Estimates for ideal, clean interfaces

| Compound | Functional | Remark | Separation work [J m⁻²] |
|---|---|---|---|
| La4Ti3O12(10-14) (R-3) with a PtAl(100) (P213) overlayer | ML-estimated r2SCAN+rVV10 | this method failed a lab check: work of separation | 1.2 |
| KCl(100) (Fm-3m) with a Ta2Se3(10-1) (P21/m) overlayer | ML-estimated r2SCAN+rVV10 | this method failed a lab check: work of separation | 0.3 |
| ZnSnAs2(101) (I-42d) with a CuI(110) (F-43m) overlayer | ML-estimated r2SCAN+rVV10 | - | 0.5 |
| LaPd3(110) (Pm-3m) with a ZrAl3(001) (I4/mmm) overlayer | ML-estimated r2SCAN+rVV10 | - | 3.8 |